{"formula": "Cs₂Se₄Zn₃", "sg": "Ibam, no. 72", "xc": "ML-DFT-r2SCAN", "highest polar longitudinal frequency [cm-1]": 238}
{"formula": "KTeF5", "sg": "Pnma", "xc": "ML-r2SCAN+rVV10 and r2SCAN", "highest polar longitudinal frequency [cm-1]": 625}
{"formula": "As₂CrKS₇", "sg": "C2, no. 5", "xc": "ML-r2SCAN and HSE06", "highest polar longitudinal frequency [cm-1]": 451}
{"formula": "SnTm2Se4", "sg": "Pnma", "xc": "ML-r2SCAN and r2SCAN+rVV10", "highest polar longitudinal frequency [cm-1]": 219}
{"formula": "BrCeO", "sg": "P4/nmm, no. 129", "xc": "ML-r2SCAN+U and HSE06", "highest polar longitudinal frequency [cm-1]": 534}
{"formula": "MgNiO₄Ti", "sg": "Imma, no. 74", "xc": "ML-r2SCAN+U and HSE06", "highest polar longitudinal frequency [cm-1]": 766}
{"formula": "H₅InNi₃O₂", "sg": "P2₁/c, no. 14", "xc": "ML-r2SCAN and r2SCAN+rVV10", "highest polar longitudinal frequency [cm-1]": 2327}
{"formula": "Ba₆O₁₃Se₄Tm₂Zr₄", "sg": "P1̄, no. 2", "xc": "ML-r2SCAN+rVV10 and r2SCAN", "highest polar longitudinal frequency [cm-1]": 796}